Surrogate-model predictions

When a film of AuSn(10-10) [P63/mmc] on Pb2ZrTiO6(110) [I4mm] [perovskite (100)] is calculated with surrogate r2SCAN+rVV10 (remark: this method failed a lab check: work of separation), the work of separation (WoS) is 0.7 J/m^2. We ran surrogate r2SCAN+rVV10 on a film of Bi2O2Te(101) [I4/mmm] on BaNiF6(10-10) [R-3m] and found that its work of separation (WoS) is 0.8 J/m^2. We ran surrogate r2SCAN+rVV10 on a film of MnIr(112) [P4/mmm] on Hf3Te2(001) [I4/mmm] and found that its work of separation (WoS) is 1.3 J/m^2. When P6/mmm HfB2(10-11) on Fm-3m Ag(110) is calculated with surrogate r2SCAN+rVV10, the work of separation (WoS) is 2.3 J/m^2. We ran surrogate r2SCAN+rVV10 on a film of Ni3Ge(111) [Pm-3m] on Pb(100) [Fm-3m] and found that its work of separation (WoS) is 1.9 J/m^2. When Ba(110) on WSi2(001) (molybdenum disilicide structure) is calculated with surrogate r2SCAN+rVV10 (remark: this method has passed no lab check, and failed one on pairs that react), the interfacial cleavage energy is 2.3 J/m^2. We ran surrogate r2SCAN+rVV10 on a film of PdCoO2(01-12) [R-3m] on Ag3Sn(001) [Pmmn] and found that its work of separation (WoS) is 1.4 J/m^2. When a film of WB(001) [I41/amd] on AlTi4N3(0001) [P63/mmc] is calculated with surrogate r2SCAN+rVV10, the work of separation (WoS) is 5.7 J/m^2. When Cmcm V2B3(010) on Pa-3 ZnSe2(110) is calculated with surrogate r2SCAN+rVV10 (remark: this method failed a lab check: work of separation), the work of separation (WoS) is 3 J/m^2. We ran surrogate r2SCAN+rVV10 on a film of SrCuAs(0001) [P63/mmc] on CaAgAs(10-10) [P-62m] and found that its work of separation (WoS) is 1.7 J/m^2. When a film of Na3P(0001) [P63/mmc] on LiCl(100) [Fm-3m] is calculated with surrogate r2SCAN+rVV10, the work of separation (WoS) is 0.3 J/m^2. We ran surrogate r2SCAN+rVV10 on a film of TaC(100) [Fm-3m] on NaRhO2(10-14) [R-3m] (remark: this method failed a lab check: work of separation) and found that its work of separation (WoS) is 2.9 J/m^2. When a film of MgAu(100) [Pm-3m] on ScB12(100) [Fm-3m] is calculated with surrogate r2SCAN+rVV10, the work of separation (WoS) is 2.4 J/m^2. We ran surrogate r2SCAN+rVV10 on a film of TiO2(101) [I41/amd] on GdTaO4(001) [P2/c] and found that its work of separation (WoS) is 1.2 J/m^2. We ran surrogate r2SCAN+rVV10 on a film of Ta2AlC(0001) [P63/mmc] on Sn(101) [I41/amd] and found that its work of separation (WoS) is 3.4 J/m^2. When a film of MgPd(110) [Pm-3m] on FeNi3(111) [Pm-3m] is calculated with surrogate r2SCAN+rVV10, the work of separation (WoS) is 3.4 J/m^2.